These calculated values have been blurred a little, so none is exact

At the approximate HSE06 hybrid DFT level, substitutional Fe on the Ga site complexed with substitutional Zn on the Ga site (FeGa–ZnGa) in GaN (gallium(III) nitride) shows a (0/-) defect level above the top of the valence band of 0.57 eV.
According to approximate HSE06 hybrid DFT, substitutional F on the O site complexed with substitutional Li on the Zn site (FO–LiZn) in monoclinic InGaZnO₄ (indium gallium zinc oxide) (P2/m) (compositionally ordered alloy) has a (2+/+) defect level above the top of the valence band of 0.53 eV.
According to approximate HSE06 hybrid DFT, substitutional B on the C site complexed with substitutional B on the Si site (BC–BSi) in 4H-carborundum (remark: at or just beyond a band edge in HSE06) has a (+/0) defect level above the top of the valence band of -0.15 eV.
At the approximate HSE06 hybrid DFT level, substitutional F on the O site complexed with substitutional Zr on the Hf site (FO–ZrHf) in monoclinic hafnium dioxide (P2₁/c) shows a (+/0) defect level above the top of the valence band of 4.55 eV.
At the approximate HSE06 hybrid DFT level, substitutional Zn on the Al site complexed with substitutional Zn on the Al site (ZnAl–ZnAl) in AlN (aluminium nitride) shows a (+/0) defect level above the top of the valence band of 0.49 eV.
According to approximate HSE06 hybrid DFT, substitutional Al on the Zr site complexed with substitutional Mg on the Zr site (AlZr–MgZr) in monoclinic zirconium oxide (remark: the host may rearrange around Al_Zr–Mg_Zr(-1)) has a (-/3-) defect level above the top of the valence band of 2.12 eV.
According to approximate HSE06 hybrid DFT, C on O's site next to N on O's site in α-quartz SiO2 (P3221) (remark: C_O–N_O(+3) may not be converged; the host may rearrange around C_O–N_O(+3)) has a (3+/+) defect level above the top of the valence band of 1.5 eV.
According to approximate HSE06 hybrid DFT, F on O's site next to W on Hf's site in HfZrO4 (Pc) (an ordered alloy) has a (2+/+) defect level above the top of the valence band of 2.98 eV.
According to approximate HSE06 hybrid DFT, a substitutional As impurity complexed with a substitutional P impurity (AsC–PC) in diamond (carbon) (remark: As_C–P_C(0) has rearranged away from the named sites; the host may rearrange around As_C–P_C(0); As_C–P_C(-1) has rearranged away from the named sites; the host may rearrange around As_C–P_C(-1)) has a (0/-) defect level above the top of the valence band of 3.81 eV.
According to approximate HSE06 hybrid DFT, substitutional W on the Mo site complexed with a Mo vacancy defect (WMo–VMo) in 2H-molybdenum(IV) sulfide has a (0/-) defect level above the top of the valence band of 0.3 eV.
According to approximate HSE06 hybrid DFT, N on O's site next to interstitial Cu in α-Al2O3 (R-3c) has a (3+/2+) defect level above the top of the valence band of 0.53 eV.
According to approximate HSE06 hybrid DFT, Mg on B's site next to Si on B's site in BN (F-43m) has a (+/0) defect level above the top of the valence band of 0.15 eV.
According to approximate HSE06 hybrid DFT, substitutional Ti on the Mg site complexed with a Mg vacancy defect (TiMg–VMg) in MgO (magnesia) has a (-/2-) defect level above the top of the valence band of 5.41 eV.
According to approximate HSE06 hybrid DFT, substitutional P on the Si site complexed with substitutional Ti on the Si site (PSi–TiSi) in beta-trisilicon tetranitride has a (0/2-) defect level above the top of the valence band of 4.27 eV.
At the approximate HSE06 hybrid DFT level, substitutional Al on the La site complexed with substitutional Zr on the La site (AlLa–ZrLa) in hexagonal lanthanum(III) oxide (P3̄m1) shows a (+/-) defect level above the top of the valence band of 4.67 eV.
At the approximate HSE06 hybrid DFT level, N on O's site next to Zr on Ga's site in beta-Ga2O3 (C2/m) shows a (2+/+) defect level above the top of the valence band of 1.08 eV.